To the reader: each result here is what a machine-learned model estimates the named functional would give, not a calculation or measurement. Some random noise has been added.

Modelling a film of In(101) on HfO2(100) (polar orthorhombic hafnia type) with 5.3 atoms/nm² of O at the interface (remark: this method failed a lab check: a work of adhesion's change between two substrates) with ML-predicted r2SCAN+rVV10, one finds that the work of separation is about 1.7 J m-2.
The ML-predicted HSE06 number for the trap binding energy (last interstitial only, all species neutral, positive if trapped) of the defect in diamond-cubic germanium (Fd-3m) made by adding an interstitial Pt atom to a vacancy decorated with two Zn on adjacent substitutional sites is 3.1 eV.
Note on Sn(100) deposited over 8.6 H atoms per square nanometre on rhombohedral MoB2-structured MoB2(10-14) (remark: this method has passed no lab check, and failed one on pairs that react): relaxed work of adhesion with ML-predicted r2SCAN+rVV10 is 0.9 J m-2.
The ML-predicted r2SCAN result for the interface segregation energy of a-La2O3 on Ge(001) with Na at an interstitial site at the interface (remark: an idealized interface; a learned potential made the glass) is about -2.7 eV.
ML-predicted HSE06 | interstitial H next to interstitial H in rutile SnO2 (P42/mnm) | association energy (isolated defects minus complex) for neutral pair from neutral constituents | 1.2 eV
For a hydrogen interstitial complexed with a palladium interstitial (Hᵢ–Pdᵢ) in anatase (titania), the ML-predicted HSE06 pair binding energy (energy released on pairing) for neutral defects is about 0.8 eV.
The ML-predicted HSE06 binding energy (positive if they attract) (between neutral defects) for the W–O complex (W_i–O_i) in zinc-blende Si0.5Ge0.5 (F-43m, ordered alloy) is about 0.03 eV.
The short answer is that the ML-predicted HSE06 association energy (neutral pair from neutral constituents, positive means attraction) for Ta on Zr's site next to interstitial Zn in ZrSiO4 (I41/amd) is -0.1 eV.
Note on Au(001) in contact with rock salt-structured VN(110) across an interface containing 1.1e15 F atoms per square centimetre (remark: not checked against measurements): work of separation after relaxation with ML-predicted r2SCAN is 0.01 J m-2.
For the relaxed film-substrate work of separation of the AgMg(110)/N-terminated ε-Fe2N-structured Ta2N(11-21) junction incorporating 10.8 atoms of Cl per square nanometre (remark: not checked against measurements), ML-predicted r2SCAN yields 0.3 J m-2.
Modelling a Mo–Ca defect pair (Mo_Cu–Ca_Cu) in cuprite cuprous oxide with ML-predicted HSE06, one finds that the association energy (positive if bound) for neutral defects is 0.7 eV.
ML-predicted HSE06 predicts the binding energy (positive if they attract) (between neutral defects) for a pair made of Mg replacing Sr and Hf replacing Ti in antiferrodistortive strontium titanium trioxide to be about 0.88 eV.
As for Mn on Ge's site next to interstitial Nb in diamond-cubic Ge (Fd-3m), the binding energy of the complex (energy released on pairing) for neutral pair from neutral constituents with ML-predicted HSE06 comes out at 2.6 eV.
What does ML-predicted r2SCAN give for the interface segregation energy (referenced to the dopant inside the semiconductor, negative if the best interface site attracts it) of P occupying one Si site where YPt2 (relaxed from COD 2310882) meets Si(110) (remark: an idealized interface)? -1.5 eV.
For a system consisting of interstitial Ru next to interstitial Ta in zinc-blende ZnS (F-43m), the ML-predicted HSE06 E_bind (neutral defects, positive if bound) is about 2.86 eV.
